Crystal  Symmetry  Theory  mh [m₀]
H2Mg3Ni11O15  I4/mmm, tetragonal  ML-r2SCAN+U  2.06
GaCr3Se5  C2/m  ML-r²SCAN  1.14
ClF3Sr2  Fm-3m, cubic  ML-r2SCAN+U+rVV10  3.5
cadmium oxalate  C2/m, monoclinic  ML-r²SCAN  1.96
Cd2O8Sn3  C2/m, monoclinic  ML-r²SCAN  2.89
Ba6Li4CaGa2Sb8  Cmc21  ML-r2SCAN+rVV10  0.45
barium zinc fluoride  I4/mcm, tetragonal  ML-r²SCAN  5.5
F6He2PbZr  Fm-3m, cubic  ML-r²SCAN  1.22
Gd4O4Se3  Amm2, orthorhombic  ML-r²SCAN  0.63
C5H6N4  P3, trigonal  ML-r2SCAN+rVV10  7.9
HgO6Sr2Te  P21/c, monoclinic  ML-r²SCAN  1.64
Al3CaO7Sc  P21, monoclinic  ML-r²SCAN  6.0